Machine-learning estimates, not calculations

Task: estimate the estimated r2SCAN+rVV10 result for Fddd TiGe2(010)/P63/mmc Tc(10-10).
Answer: W_sep 3.9 J/m²